These calculated values have been blurred a little, so none is exact.

For the dopant energy difference (Si₀.₇₅Ge₀.₂₅ interior minus Si interior) of O as an interstitial at the interface of Si0.75Ge0.25 on Si(110) (1.19×10¹⁴ per cm²) (remark: the alloy is an ordered stand-in), approximate hybrid DFT (HSE06) yields 0.0 eV.
For reference, the approximate DFT (r2SCAN) dopant energy difference (GaAs interior minus Ge interior) for O as an interstitial at the interface of GaAs on Ge(001) (1.55×10¹⁴ per cm²) (remark: a nearly equal site gives another shift) is 0.4 eV.
The approximate DFT (r2SCAN) functional places the partition energy ΔE_part (in Ge relative to in Si) for the Ge/Si(110) heterostructure with an interfacial Ge or Si atom replaced by Be (1.59 x 10^14 cm^-2) at -1.52 eV.
This section concerns the Ge/Si(111) heterostructure with an interfacial Ge or Si atom replaced by Sb (1.95 x 10^14 cm^-2), whose partition energy ΔE_part (in Ge relative to in Si) in approximate hybrid DFT (HSE06) is 0.3 eV.
Applied to F as an interstitial at the interface of In0.5Ga0.5As on InP(001) (1.43×10¹⁴ per cm²), approximate hybrid DFT (HSE06) gives the energy change on moving the impurity from the interior of InP to the interior of In₀.₅Ga₀.₅As as about -0.11 eV.
